Surrogate-model predictions

surrogate r²SCAN+rVV10 gives HfIr$_3$(111) on a Hf$_2$Ge(112) substrate a work of separation per unit area of 4.67 J/m2.
surrogate r²SCAN+rVV10 gives P63/mmc Tb(0001) on P6/mmm HfB2(10-11) a work of separation per unit area of 3.52 J/m2.
surrogate r²SCAN+rVV10 predicts that Ir(001) on top of α-silicon nitride-type Si$_3$N$_4$(10$\bar{1}$0) (remark: this method failed its lab check) has an interface separation energy of 3.17 J/m2.
surrogate r²SCAN+rVV10 predicts that Cmcm ZrGe2(010) on Pnma Ni2Ge(001) has a work of separation per unit area of 3.9 J/m2.
surrogate r²SCAN+rVV10 predicts that Nb(110) on top of Mo-ended Mo$_2$B(001) (remark: this method has passed no lab check, and failed one on pairs that react) has an interface separation energy of 5.17 J/m2.
surrogate r²SCAN+rVV10 predicts that a film of Pt(111) on LaCrO3(110) (remark: this method failed a lab check: work of separation) has a work of separation per unit area of 1.41 J/m2.
surrogate r²SCAN+rVV10 gives RuAl(111) on a Cu(110) substrate a work of separation per unit area of 4.41 J/m2.
surrogate r²SCAN+rVV10 predicts that Ba$_3$SnO(100) on a ZrS(001) substrate has a work of separation per unit area of 1 J/m2.
surrogate r²SCAN+rVV10 gives Pt(111) on an AlB$_2$(0001) substrate a work of separation per unit area of 5.58 J/m2.
surrogate r²SCAN+rVV10 predicts that Sr(10$\bar{1}$1) on a SrAgP(0001) substrate (remark: this method failed a lab check: work of separation) has a work of separation per unit area of 1.69 J/m2.
surrogate r²SCAN+rVV10 predicts that P63mc AlN(10-10) on Pnnm FeAs2(001) has a work of separation per unit area of 1.96 J/m2.
surrogate r²SCAN+rVV10 gives V$_3$Ge(100) on a RuSi(100) substrate (remark: this method failed a lab check: work of separation) a work of separation per unit area of 4.67 J/m2.